# A fitted model's guesses for materials that may not exist (not first-principles results)

## PbSn$_{0.5}$Ti$_{0.5}$O$_3$–SrZr$_{0.25}$Sn$_{0.75}$O$_3$ heterointerface, pseudomorphic on SrTiO$_3$(001)
an ML model of a dielectric-dependent hybrid with spin–orbit coupling results
remark: this method failed a lab check
conduction band offset ΔE$_c$ (positive if lower in PbSn$_{0.5}$Ti$_{0.5}$O$_3$): 1.16 eV

## a-La$_{0.65}$Y$_{0.26}$Ta$_{0.09}$O$_{1.59}$
an ML model of a learned potential results
mass per unit volume: 5.85 g/cm³

## Ba32As16I12ClF3 (Cmme), neutral As vacancy, As-rich
ML-r2SCAN+rVV10 results
energy of formation: 3.18 eV

## La$_2$Ir (No. 140), (112) surface
ML-r²SCAN results
surface energy γ: 0.75 J/m²

## Re(0001)–TiO2-ended SrTiO$_3$(001) (cubic perovskite type) interface
ML-r2SCAN+rVV10 with HSE06 band edges results
Schottky barrier height for electrons: 0.29 eV

## Hf$_2$TaIr (No. 123)
ML-r²SCAN results
formation energy from the elements: -0.51 eV atom⁻¹

## USb$_2$ (No. 129)
ML-HSE06 results
estimated band gap: 0.00 eV

## tetragonal Pb$_2$ZrTiO$_6$(100) [perovskite (110)]/tetragonal Cu$_2$ZnSnS$_4$(001)
ML-r2SCAN+rVV10 with HSE06 band edges results
valence band offset ΔE$_v$ (positive if lower in Cu$_2$ZnSnS$_4$): -1.57 eV

## TlIn$_7$Te$_8$S$_4$ (No. 1)
ML-r2SCAN+rVV10 results
modulus of elasticity in shear: 11.9 GPa

## C$_{12}$H$_9$BrN$_2$ (No. 2)
ML-r2SCAN+rVV10 results
hole effective mass m$_h$*: 6.3 m₀

## amorphous Nb61Hf37Si2 oxide
ML-r2SCAN+rVV10 results
remark: a learned potential made the glass
formation energy E$_f$: -3.14 eV atom⁻¹

## MgNiCu$_2$Au$_2$ (No. 24)
ML-r2SCAN+rVV10 results
bulk modulus B$_0$: 145 GPa

## Sc (P63/mmc), dilute Ga solute
ML-r²SCAN results
solution energy relative to the elemental solute: -1.26 eV

## Tl(0001)–TaB(111) (CrB type) interface
ML-r2SCAN+rVV10 results
remark: this method failed a lab check
interfacial work of separation: 1.68 J/m²

## orthorhombic LiC(112)/cubic Si(111)
ML-r2SCAN+rVV10 with HSE06 band edges results
valence band offset ΔE$_v$ (positive if lower in Si): -3.25 eV

## Ca2Mn3O8 (C2/m)
ML-r2SCAN+U results
hole effective mass m$_h$*: 5.5 m₀

## F-43m BP(110) on Cmcm NbB(010)
ML-r2SCAN+rVV10 results
remark: this method failed a lab check
interfacial work of separation: 4.09 J/m²

## BaCr/a-ZrO$_2$ gate stack, with 4.5 interfacial O atoms per nm²
ML-r²SCAN results
remark: a learned potential made the glass
ideal work of separation with unrelaxed surfaces: 2.93 J/m²

## a-SiTiHfO$_x$N$_y$ (Si:Ti:Hf = 71:18:11, O:N = 69:31)
ML-r²SCAN results
remark: a learned potential made the glass
static relative permittivity: 8.9

## Rb$_8$Tl$_3$GaSnPb$_3$ (No. 33)
ML-r2SCAN+rVV10 results
hole effective mass m$_h$*: 1.24 m₀

## ScW$_2$Mo (No. 129), (001) surface
ML-PBEsol results
WF: 3.00 eV

## Cr$_2$SiO$_4$ (No. 70)
ML-r2SCAN+rVV10 results
bulk modulus B$_0$: 124 GPa

## YPdBC (P4/nmm)
ML-r²SCAN results
orientation-averaged linear expansion coefficient α(300 K): 8.3 ppm/K

## CoAl$_4$B$_2$O$_{10}$ (No. 14), O self-interstitial
ML-r2SCAN with HSE06 band edges results
remark: further charges may be stable
charge-state transition level (1+/0) referenced to the VBM: 0.75 eV

## Ca6TaMoN6 (I4mm)
ML-r²SCAN results
bulk modulus B$_0$: 92 GPa

## CdMgS (Cd content 93.75%)–InAlAs (In content 56.25%) heterointerface, pseudomorphic on In$_{0.25}$Al$_{0.75}$As(110)
ML-HSE06 with spin–orbit coupling results
remark: this method failed a lab check
conduction band offset ΔE$_c$ (positive if lower in Cd$_{0.9375}$Mg$_{0.0625}$S): 0.52 eV

## a-S$_{18}$Sb$_{23}$Se$_{59}$
ML-r2SCAN+D3 results
remark: a learned potential made the glass
energy of formation: -0.04 eV atom⁻¹

## ordered ZnSe$_{0.5}$S$_{0.5}$ (No. 8)
ML-r²SCAN results
κ$_L$ (avg., isotopically pure, 300 K, r2SCAN-BTE): 17.0 W/m·K

## Np$_2$PuO$_6$ (No. 71)
ML-r2SCAN+U results
electron band mass: 5.3 m₀

## Li6B4O9 (P21/c)
ML-HSE06 results
estimated band gap: 7.02 eV

## amorphous Al47Si28Ta25 oxide
ML-r²SCAN results
remark: a learned potential made the glass
energy of formation: -3.00 eV atom⁻¹

## In0.6875Al0.3125P0.625Sb0.375/Hg0.6875Zn0.3125S0.0625Se0.5625Te0.375 on GaSb(110)
ML-HSE06 with spin–orbit coupling results
remark: this method failed a lab check
valence band offset ΔE$_v$ (positive if lower in Hg$_{0.6875}$Zn$_{0.3125}$S$_{0.0625}$Se$_{0.5625}$Te$_{0.375}$): 0.14 eV